Compound, Space group, System, Theory, Remark, VBM depth below vacuum [eV]
Ba1 Na2 O2 (1 0 0) surface, "I4_1/amd, No. 141", from the bulk band edges, ML-DFT-HSE06, -, 3.82
Bi2 Cs4 Zn1 (1 1 0) surface, "C222_1, No. 20", from the bulk band edges, ML-DFT-HSE06, -, 2.33
C2H5AgB2O5, P21/c, "(010) surface, from the bulk band edges", ML-DFT-HSE06, -, 6.72
rock-salt sodium hydride (1 1 0) surface, -, from the bulk band edges, ML-DFT-HSE06, -, 5.26
BaUO3, P21/c, "(10-1) surface, from the bulk band edges", ML-DFT-HSE06, -, 3.36
Ca4 O9 Ru2 (1 0 0) surface, "P2_1/c, No. 14", from the bulk band edges, ML-DFT-r2SCAN, -, 3.47
caesium tetrachloropalladate(II), "P2_1/c, No. 14", "(0 0 1) face, from the bulk band edges", ML-DFT-HSE06, -, 6.05
LaCa2NbN4, Pmn21, "(230) surface, from the bulk band edges", ML-DFT-HSE06, -, 3.17
Er1 H1 O1 Se1 (01-12) surface, "R-3m, No. 166", from the bulk band edges, ML-DFT-r2SCAN, 4f levels left out, 5.22
Ba2SrMoO6, Fm-3m, "(111) surface, from the bulk band edges", ML-DFT-r2SCAN, -, 3.09
NH4NaSnP2O7·3H2O, Cc, "(010) surface, from the bulk band edges", ML-DFT-HSE06, -, 7.38
Ca3Al2As4, C2/c, "(021) surface, from the bulk band edges", ML-DFT-HSE06, -, 3.99
Cd1 Cl4 H10 N2 Zr2 (1 0 0) surface, "P2_1/c, No. 14", from the bulk band edges, ML-r2SCAN+rVV10, -, 4.63
F6 Mg1 Os1 (-2 1 2) surface, "P-1, No. 2", from the bulk band edges, ML-r2SCAN+U+rVV10, -, 7.37
Cr1 Mg1 O5 P1 (2 1 -1) surface, "C2/c, No. 15", from the bulk band edges, ML-r2SCAN+U, -, 6.66
Ag3 Al4 O12 Tl1 (1 0 0) surface, "Im-3, No. 204", from the bulk band edges, ML-DFT-HSE06, -, 8.04
Bi2 Ge2 O7 (1 1 0) surface, "C2/m, No. 12", from the bulk band edges, ML-DFT-HSE06, -, 6.89
Ni2 O6 Pd1 Pt1 (0001) surface, "R3, No. 146", from the bulk band edges, ML-DFT-HSE06, -, 6.36
Cl1 O3 Pr1 Ti1 (0 0 1) surface, "C2/m, No. 12", from the bulk band edges, ML-DFT-HSE06, 4f levels left out, 8.19
Al1 Cu1 La2 S5 (1 0 0) surface, "Ima2, No. 46", from the bulk band edges, ML-DFT-HSE06, -, 5.45
Ge1 Ir1 O4 (11-20) surface, "R3c, No. 161", from the bulk band edges, ML-DFT-r2SCAN, -, 6.77
FeTa2S6, P1, "(001) surface, from the bulk band edges", ML-r2SCAN+rVV10, -, 5.92
Ba1 Ca5 Te6 (1 0 -1) surface, "C2/m, No. 12", from the bulk band edges, ML-r2SCAN+rVV10, -, 4.68
yttrium monosilicate (1 0 -1) surface, "P2_1/c, No. 14", from the bulk band edges, ML-DFT-r2SCAN, -, 6.91